Learned estimates of DFT results (not calculations).

We ran ML-r2SCAN meta-GGA on Mg6Sc12Ni3Pt2Au in P4/mmm and found that its ΔEf with SOC is -0.43 eV per atom.
When LiAcZr2N4 in Cmcm is calculated with ML-r2SCAN meta-GGA, the ΔEf with SOC is -1.60 eV per atom.